Formula & Symmetry & System & Theory & Remark & Result \\
\hline
La₃Y₃In₄GaNiAu₈ & P4/mmm, no. 123 & - & ML-r2SCAN & - & formation energy -0.77 eV per atom \\
Pb₂La₂O₇(111) surface & Fd-3m, no. 227 & from the bulk band edges & ML-HSE06 & - & ionization energy 6.72 eV \\
Sn (100)/Sr-terminated SrVO₃ (001) interface & - & - & ML-r2SCAN+rVV10 & this method failed a lab check & work of separation 0.73 J/m² \\
La₂AgZn₅(112) surface & Cmcm, no. 63 & - & ML-r2SCAN & - & surface energy 1.01 J/m² \\
GaAl4As5 & Imm2 & As on Ga's site & ML-DD-RSH-CAM & further charges may be stable & transition level above valence band (+1/0) 1.15 eV \\
U₄Co₄GaIn & P4/m, no. 83 & - & ML-r2SCAN & - & bulk modulus 114 GPa \\
Ga3K3Ta2S8 & C2 & (001) surface & ML-r2SCAN & - & surface energy 0.12 J/m² \\
WO (tungsten monoxide) & Cmcm, no. 63 & - & ML-r2SCAN & without LO-TO splitting & highest zone-center phonon 632 cm⁻¹ \\
LiAgAt₂ & C2/m, no. 12 & - & ML-r2SCAN & without LO-TO splitting & highest zone-center phonon 227 cm⁻¹ \\
Na4FeRuO6 & C2 & - & ML-r2SCAN+U & - & electron effective mass 10.6 electron masses \\
Yb₂Mo₂C₃(31-1) surface & C2/m, no. 12 & - & ML-r2SCAN & - & work function 3.43 eV \\
Ra₅Sb₂Se₂ & P4/mmm, no. 123 & - & ML-r2SCAN+rVV10 & - & static dielectric constant 18.9 \\
Mo₂Mn₂C(111) surface & Fd-3m, no. 227 & - & ML-BEEF-vdW, on RPBE's structures & - & adsorption energy of O by BEEF-vdW -1.61 eV \\
TlCaCl₃ (thallium calcium chloride) & Cmcm, no. 63 & - & ML-r2SCAN+rVV10 & - & electron effective mass 0.71 electron masses \\
InAlP (In fraction 0.6875)/Hg₀.₁₈₇₅Zn₀.₁₂₅Cd₀.₆₈₇₅Se heterostructure on a (001) Ge substrate & - & - & ML-HSE06+SOC & this method failed a lab check & hole barrier from the first layer into the second -0.07 eV \\
Hf₂Pd₅Be₂Al & P4/mbm, no. 127 & - & ML-r2SCAN, quasi-harmonic to first order & - & mean linear thermal expansion at 300 K by r2SCAN 10.5 10⁻⁶/K \\
BaCa₂LaTe₄ & P2/m, no. 10 & - & ML-r2SCAN+rVV10 & - & bulk modulus 42.9 GPa \\
La₂CuTe₄ & P2₁/m, no. 11 & - & ML-r2SCAN+rVV10 & - & estimated band gap 0.00 eV \\
CdZnTe₂ (110) with a LaPd₃ overlayer & - & - & ML-r2SCAN & - & interface energy -0.09 J/m² \\
amorphous 52.7TiO₂–37.4ZrO₂–9.9Bi₂O₃ (mol%) & - & - & ML-r2SCAN+rVV10 & a learned potential made the glass & Young's modulus 111 GPa \\
Ca₅PbS₆ & C2/m, no. 12 & - & ML-r2SCANh & without LO-TO splitting & highest zone-center phonon 286 cm⁻¹ \\
MgNi₃(P₂O₇)₂ & P2₁/c, no. 14 & - & ML-r2SCAN+U & - & hole mass 12.6 m_e \\
amorphous 83SiO₂–12.9Sc₂O₃–4.1La₂O₃ (mol%) & - & - & ML-r2SCAN & a learned potential made the glass & formation energy -3.12 eV/atom \\
DyMg₃MnIn₆Sn & P4/mmm, no. 123 & - & ML-r2SCAN & - & bulk modulus 54 GPa \\
amorphous 47.1In₂O₃–36.8GeO₂–16.2SiO₂ (mol%) & - & - & ML-r2SCAN+rVV10 & a learned potential made the glass & formation energy -1.91 eV/atom \\
Bi₆As₂Ba₃S(100) surface & C2/m, no. 12 & - & ML-BEEF-vdW, on RPBE's structures & - & adsorption energy of Cl by BEEF-vdW -1.26 eV \\
SrTi₀.₂₅Ge₀.₇₅O₃/SrZr₀.₇₅Ti₀.₂₅O₃ heterostructure on a (001) BaTiO₃ substrate & - & - & an ML model of a dielectric-dependent hybrid+SOC & this method failed a lab check & hole barrier from the first layer into the second 0.54 eV \\
Y₆SiTe₅ & C2/m, no. 12 & - & ML-HSE06 & - & estimated band gap 0.00 eV \\
cubic CoAl (100)/tetragonal BaHCl (001) contact & - & - & ML-r2SCAN+rVV10 with HSE06 band edges & this method failed a lab check & electron barrier 1.40 eV \\
Cu3Au(111) on LiCl(110) (rock salt structure) & - & - & ML-r2SCAN+rVV10 with HSE06 band edges & - & electron barrier 4.08 eV \\
a-P₂₅Se₇₅ & - & - & ML-r2SCAN with HSE06's shift & a learned potential made the glass; this method failed a lab check & estimated Tauc gap 1.61 eV \\
Y(CN₂)F & Cmcm, no. 63 & - & ML-HSE06 & - & estimated band gap 4.03 eV \\